Approximate values from a learned model for known or invented materials.

ML-hybrid DFT (HSE06) run on a-Mg0.71Al0.21Sr0.08O0.859N0.164 (remark: a learned potential made the glass) finished: predicted gap with tail states = 3.40 eV
ML-DFT (r2SCAN) run on amorphous 39.9La2O3–60.1SiO2 (mol%) (remark: a learned potential made the glass) finished: predicted gap with tail states = 4.47 eV
ML-DFT (r2SCAN) run on amorphous 32.3Al2O3–20.2Ta2O5–38.7SiO2–8.9Y2O3 (mol%) (remark: a learned potential made the glass) finished: predicted gap with tail states = 3.97 eV
ML-hybrid DFT (HSE06) run on a-Ge37Sb4Te26S33 (remark: a learned potential made the glass) finished: predicted band gap excluding tail states = 1.71 eV